Surrogate-model predictions

1. CuAu(110) (P4/mmm) on top of MoTe2(0001) (P6_3/mmc): ML-r2SCAN+rVV10 (remark: this method failed a lab check: work of separation) ideal work of separation 0.9 J/m²
2. R-3m Th3N4(0001) on P-3m1 AgScSe2(0001): ML-r2SCAN+rVV10 ideal work of separation 1.2 J/m²
3. Fe(110) (Im-3m) on top of ScAl3(100) (Pm-3m): ML-r2SCAN+rVV10 ideal work of separation 3.8 J/m²
4. Fe3Si(100) (Fm-3m) on top of Sm2O2Se(01-11) (P-3m1): ML-r2SCAN+rVV10 (remark: this method failed a lab check: work of separation) ideal work of separation 2 J/m²
5. Cu2SnTe3(010) (Imm2) on top of CoSi(110) (P2_13): ML-r2SCAN+rVV10 ideal work of separation 1.5 J/m²
6. Ti2AlN(0001) (P6_3/mmc) on top of ZrW2(111) (Fd-3m): ML-r2SCAN+rVV10 ideal work of separation 5.3 J/m²
7. Cmmm Ta5B6(010) on Pbca HfO2(010): ML-r2SCAN+rVV10 (remark: this method failed a lab check: work of separation) ideal work of separation 2.3 J/m²
8. CoGe2(111) (Cmce) on top of InS(100) (Pnnm): ML-r2SCAN+rVV10 (remark: this method failed a lab check: work of separation) ideal work of separation 0.7 J/m²
9. LaRh(111) (Cmcm) on top of Ta2N(11-2-1) (P-31m): ML-r2SCAN+rVV10 ideal work of separation 2.9 J/m²
10. TiIr3(100) (Pm-3m) on top of Zr3Te(100) (I-4): ML-r2SCAN+rVV10 ideal work of separation 4.8 J/m²
11. Ni(111) on Sr-ended SrVO3(001) (cubic perovskite structure): ML-r2SCAN+rVV10 (remark: this method has passed no lab check, and failed one on pairs that react) ideal work of separation 1.3 J/m²
12. ZrIr3(100) (Pm-3m) on top of BaH2(001) (Pnma): ML-r2SCAN+rVV10 (remark: this method failed a lab check: work of separation) ideal work of separation 2.4 J/m²
13. ZrSiS(001) (P4/nmm) on top of KCl(100) (Fm-3m): ML-r2SCAN+rVV10 (remark: this method failed a lab check: work of separation) ideal work of separation 0.2 J/m²
14. YNi2(110) (Fd-3m) on top of Sr3BiN(110) (Pm-3m): ML-r2SCAN+rVV10 (remark: this method failed a lab check: work of separation) ideal work of separation 2 J/m²
15. RuAl2(101) (Fddd) on top of InTaO4(010) (P2/c): ML-r2SCAN+rVV10 ideal work of separation 1.9 J/m²
16. Y2C(0001) (R-3m) on top of Pd2Si(10-10) (P-62m): ML-r2SCAN+rVV10 ideal work of separation 3.5 J/m²
17. Fm-3m Ir(110) on P4/nmm CaHBr(001): ML-r2SCAN+rVV10 (remark: this method failed a lab check: work of separation) ideal work of separation 0.6 J/m²
18. Cmcm ScSi(111) on P-6m2 GaSe(0001): ML-r2SCAN+rVV10 (remark: this method failed a lab check: work of separation) ideal work of separation 0.5 J/m²
19. TmTl(111) (Pm-3m) on top of RbAlF4(100) (P4/mbm): ML-r2SCAN+rVV10 (remark: this method failed a lab check: work of separation) ideal work of separation 0.9 J/m²
20. NbC(100) (Fm-3m) on top of PrScO3(100) (Pnma): ML-r2SCAN+rVV10 (remark: this method failed a lab check: work of separation) ideal work of separation 1.6 J/m²
21. Cmcm VB(001) on P63/mmc AuSn(10-10): ML-r2SCAN+rVV10 ideal work of separation 2.3 J/m²
22. P6/mmm FeSn(10-10) on I4/mcm V5Si3(110): ML-r2SCAN+rVV10 ideal work of separation 3 J/m²
23. PbTe(110) (Fm-3m) on top of CuGaS2(110) (I-42d): ML-r2SCAN+rVV10 ideal work of separation 0.5 J/m²
24. BaWO4(001) (I4_1/a) on top of LaAlO3(01-12) (R-3c): ML-r2SCAN+rVV10 ideal work of separation 1 J/m²
25. CaPtF6(11-20) (R-3) on top of CaPdF6(11-20) (R-3): ML-r2SCAN+rVV10 ideal work of separation 1.2 J/m²
26. NbPd3(101) (I4/mmm) on top of Ni3Si(110) (Pm-3m): ML-r2SCAN+rVV10 ideal work of separation 5.5 J/m²
27. In(101) (I4/mmm) on top of Bi2O2Se(101) (I4/mmm): ML-r2SCAN+rVV10 (remark: this method failed a lab check: work of separation) ideal work of separation 0.7 J/m²
28. Au(001)–K-terminated KMgF3(001) interface: ML-r2SCAN+rVV10 (remark: this method failed a lab check: a work of adhesion's change between two substrates) ideal work of separation 0.4 J/m²
29. Nb3Au(110) (Pm-3n) on top of AlN(11-20) (P6_3mc): ML-r2SCAN+rVV10 (remark: this method failed a lab check: work of separation) ideal work of separation 2.8 J/m²
30. Cs(110) (Im-3m) on top of ZnO(11-20) (P6_3mc): ML-r2SCAN+rVV10 (remark: this method failed a lab check: work of separation) ideal work of separation 0.8 J/m²
31. CrB(111) (Cmcm) on top of ZrTe(10-10) (P-6m2): ML-r2SCAN+rVV10 ideal work of separation 0.9 J/m²
32. V3Sn(100) (Pm-3n) on top of InBi(001) (P4/nmm): ML-r2SCAN+rVV10 ideal work of separation 2 J/m²